Rough figures, taken from calculations and perturbed at random

| Crystal | Space group | System | Theory | Remark | Trap level E_t − E_v (+1/+2) [eV] |
|---|---|---|---|---|---|
| HfO2 | Pca21 | Mg on Hf's site next to Ta on Hf's site | approximate HSE06 | the host may rearrange around Mg_Hf–Ta_Hf(+2); the host may rearrange around Mg_Hf–Ta_Hf(+1); a lower state of Mg_Hf–Ta_Hf(+2) may be missing | 0.32 |